Within ML-r2SCAN+rVV10 with HSE06 band edges, α-CdP2 (100) contacted by hexagonal Ru (0001) (remark: this method failed a lab check) is found to have an electron Schottky barrier of 0.84 eV.
Within ML-r2SCAN+rVV10 with HSE06 band edges, cubic LiCl (100) contacted by α-Ga (001) (remark: this method failed a lab check) is found to have an electron Schottky barrier of 3.82 eV.
Within ML-r2SCAN+rVV10 with HSE06 band edges, P4/mmm PdHg(101) on I4/mmm Sr2ZnN2(001) (remark: this method failed a lab check) is found to have an electron Schottky barrier of 1.17 eV.
rhombohedral NaInSe2 (10-14) contacted by tetragonal Ti5Se4 (110) was studied in ML-r2SCAN+rVV10 with HSE06 band edges (remark: this method failed a lab check), where its electron Schottky barrier equals 0.04 eV.
tetragonal CuAlS2 (110) contacted by FeB-type ZrGe (110) was studied in ML-r2SCAN+rVV10 with HSE06 band edges (remark: this method failed a lab check), where its electron Schottky barrier equals 1.57 eV.
monoclinic Te2O5 (001) contacted by fluorite-type PtIn2 (111) was studied in ML-r2SCAN+rVV10 with HSE06 band edges (remark: this method failed a lab check), where its electron Schottky barrier equals 0.49 eV.
Within ML-r2SCAN+rVV10 with HSE06 band edges, trigonal Sm2O2Se (01-11) contacted by fcc Pt (100) (remark: this method failed a lab check; 4f levels left out) is found to have an electron Schottky barrier of 1.80 eV.
perovskite CaSnO3 (010) contacted by cubic RuAl (111) was studied in ML-r2SCAN+rVV10 with HSE06 band edges (remark: this method failed a lab check), where its electron Schottky barrier equals 1.25 eV.